Calculated results with some random noise added

Mg on Hf's site next to W on Hf's site in monoclinic HfO2 (P21/c) was studied in approximate HSE06 hybrid DFT (remark: the host may rearrange around Mg_Hf–W_Hf(+2)), where its binding energy (positive if they attract) (Mg_Hf(0) + W_Hf(+2) → Mg_Hf–W_Hf(+2)) equals 0.36 eV. A defect pair of La replacing Al and Ga replacing Al in α-aluminum oxide (R-3c) was studied in approximate HSE06 hybrid DFT (remark: some electrons of Ga_Al(-2) may be the host's own), where its binding energy (positive if they attract) (Ga_Al(-2) + La_Al(0) → Ga_Al–La_Al(-2)) equals 0.06 eV. A defect pair of the Ga vacancy and Ca replacing Ga in monoclinic gallium(III) oxide was studied in approximate HSE06 hybrid DFT (remark: Ca_Ga–v_Ga(-3) may not be converged; Ca_Ga–v_Ga can rearrange into a lower defect; the host may rearrange around v_Ga(-2); v_Ga can rearrange into a lower defect), where its binding energy (positive if they attract) (Ca_Ga(-1) + v_Ga(-2) → Ca_Ga–v_Ga(-3)) equals 0.33 eV. A defect pair of a F interstitial defect and a Si-on-C antisite in 4H-silicon carbide (P63mc) was studied in approximate HSE06 hybrid DFT, where its binding energy (positive if they attract) (Si_C(0) + F_i(-1) → Si_C–F_i(-1)) equals 0.04 eV.